tungsten containing dissolved arsenic at 900 kelvin | ML-DFT (r2SCAN) | free energy of segregation to grain boundaries -1.81 eV
Ga0.0625In0.9375As/Ga0.25Al0.75Sb interface, (110) orientation, at the in-plane lattice constant of GaSb | ML-HSE06 + spin-orbit coupling (remark: this method failed a lab check) | electron barrier from the first layer into the second 1.45 eV
Hf2PtCo4As4 (Pm) | ML-hybrid DFT (HSE06) | predicted band gap 0.00 eV
non-crystalline Sr0.56Hf0.44Ox | ML-DFT (r2SCAN) (remark: a learned potential made the glass) | static dielectric constant 14.7
non-crystalline Fe0.47B0.43Nb0.1 | ML-DFT (r2SCAN) (remark: a learned potential made the glass) | density 6.99 g/cm³
Ti3OC (Fddd) | ML-DFT (PBEsol) | shear modulus 111 GPa
bismuth (R-3m), dilute-limit Ge incorporation | ML-r2SCAN+rVV10 | heat of solution from its element 0.67 eV
Pb0.5Sr0.5TiO3/Sr0.5Pb0.5Sn0.5Ti0.5O3 interface, (001) orientation, at the in-plane lattice constant of SrZr0.75Sn0.25O3 | an ML model of a dielectric-dependent hybrid + spin-orbit coupling (remark: this method failed a lab check) | electron barrier from the first layer into the second 0.93 eV
Rb3NaU2S6 (C2/m) | ML-r2SCAN+rVV10 | formation energy -1.71 eV/atom
zinc-blende beryllium telluride, point defect Be_{i} | ML-hybrid DFT (HSE06) (remark: further charges may be stable) | transition level above valence band (+1/0) 1.83 eV
YIrHN (P4/nmm) | ML-DFT (r2SCAN) | plasma frequency 5.14 eV
NbRuB2 (Pmc21), (010) surface | ML-DFT (r2SCAN) | work function 4.70 eV
MoP (0001) deposited on MgNb2O6 (010) | ML-r2SCAN+rVV10 with HSE06 band edges (remark: this method failed a lab check) | electron barrier 1.05 eV
amorphous Si79Ni21 oxynitride with 81% N | ML-r2SCAN+rVV10 (remark: a learned potential made the glass) | formation energy -1.27 eV/atom
NaCoV4N8 (R-3m), neutral point defect v_{N}, N-rich growth conditions | ML-DFT (r2SCAN) | formation energy 0.21 eV
ordered In0.25Al0.75S (P2/m) | ML-r2SCAN+rVV10 | hole mass 0.86 m_e
non-crystalline Al0.61Si0.32Y0.07Ox | an ML model of a learned potential | density 2.84 g/cm³
non-crystalline AlScLaOx (Al:Sc:La = 46:36:18) | ML-r2SCAN+rVV10 (remark: a learned potential made the glass) | density 4.13 g/cm³
HfNiAs2 (Pnma) | ML-r2SCAN, quasi-harmonic to first order | mean linear thermal expansion at 300 K by r2SCAN 11.3 10⁻⁶/K
RbAgO (I4/mmm), neutral point defect V_{O}, O-rich growth conditions | ML-DFT (r2SCAN) | formation energy 2.98 eV
NaNbO3/BaGe0.75Hf0.25O3 interface, (001) orientation, at the in-plane lattice constant of SrTiO3 | an ML model of a dielectric-dependent hybrid + spin-orbit coupling (remark: this method failed a lab check) | electron barrier from the first layer into the second 0.52 eV
ernstburkeite (C2H30MgO18S2), (11-20) surface plane, from the bulk band edges | ML-DFT (r2SCAN) | ionization potential 6.77 eV
CuAu (101)/Sc2Si2O7 (110) stack | ML-r2SCAN+rVV10 with HSE06 band edges | electron barrier 2.22 eV
Ba7La7Sc2NiO25 (P21/c) | ML-DFT (r2SCAN) (remark: without LO-TO splitting) | highest zone-center phonon 744 cm-1
Eu2Mg3H10 (C2/m) | ML-r2SCAN and HSE06 | electronic permittivity 4.46
CuZnCr4Te8 (F-43m) | ML-DFT (r2SCAN) (remark: without LO-TO splitting) | highest zone-center phonon 245 cm-1
Cu(111) on VB(101) (CrB structure) | ML-r2SCAN+rVV10 (remark: this method failed a lab check) | work of separation 3.58 J/m²
Ca (001)/Sr-terminated SrHfO3 (010) stack | ML-r2SCAN+rVV10 with HSE06 band edges | electron barrier 0.97 eV
SrSn2As2 (0001) deposited on CdF2 (111), coincidence cell 2 | ML-r2SCAN+rVV10 with HSE06 band edges (remark: this method failed a lab check) | electron barrier 0.19 eV
Pb (111)/ZrC (110) stack | ML-r2SCAN+rVV10 (remark: this method failed a lab check) | work of separation 2.29 J/m²
Hg3Cd2 (Fdd2) | ML-DFT (r2SCAN) | plasma frequency 5.44 eV
NaTmSe2 (R-3m), (0001) surface plane, from the bulk band edges | ML-DFT (r2SCAN) (remark: 4f levels left out) | ionization potential 3.13 eV